{"compound": "amorphous Ge36Sb20Te44", "method": "ML-r2SCAN with HSE06's shift", "remark": "a learned potential made the glass; this method failed a lab check", "predicted Tauc gap [eV]": 0.38}
{"compound": "NiS(02-21) on top of HfRu(110)", "method": "ML-r2SCAN+rVV10", "remark": "this method failed a lab check", "work of separation [J/m²]": 3.35}
{"compound": "KHF2", "space_group": "I4/mcm", "system": "Ba on K's site, in the growth that favours it most", "method": "ML-r2SCAN with HSE06 band edges", "remark": "further charges may be stable", "formation energy with Fermi level in mid gap [eV]": 0.40}
{"compound": "crystalline Hf3WC4/a-HfO2 interface", "method": "ML-DFT-r2SCAN", "remark": "a learned potential made the glass; this method failed a lab check", "effective work function [eV]": 3.96}
{"compound": "Ra2ThTaIr6", "space_group": "P63/mmc", "method": "ML-DFT-r2SCAN", "predicted band gap [eV]": 0.00}
{"compound": "Al2Fe2Ru2S9", "space_group": "Cc", "method": "ML-DFT-r2SCAN", "bulk modulus [GPa]": 99}
{"compound": "amorphous Si65Mo35 oxynitride with 29% N", "method": "ML-r2SCAN with HSE06's shift", "remark": "a learned potential made the glass; this method failed a lab check", "predicted Tauc gap [eV]": 3.54}
{"compound": "GeW2O6", "space_group": "P21/c", "method": "ML-DFT-r2SCAN", "predicted band gap [eV]": 0.00}
{"compound": "AgAlSe2(110)/CsH(100) junction, lattice match 3", "method": "ML-r2SCAN+rVV10 with HSE06 band edges", "valence offset (film less substrate) [eV]": -1.23}
{"compound": "MnCrWO6", "space_group": "P-1", "method": "ML-r2SCAN+U and HSE06", "electronic permittivity": 5.69}
{"compound": "Ag6SiO4(SeO4)", "space_group": "I41/amd", "system": "B incorporated on the Si sublattice", "method": "an ML model of the study of a defect (r2SCAN, against HSE06's band edges)", "remark": "further charges may be stable", "defect's formation energy in mid-gap, under the growth that favours it [eV]": 1.21}
{"compound": "amorphous SiO2/HfO2 interface modified by an oxide layer of 75 at.% Y and 25 at.% Mo on a cation basis", "method": "ML-DFT-r2SCAN", "remark": "a learned potential made the glass; this method failed a lab check; the HfO2 is largely crystalline", "threshold shift [V]": -0.318}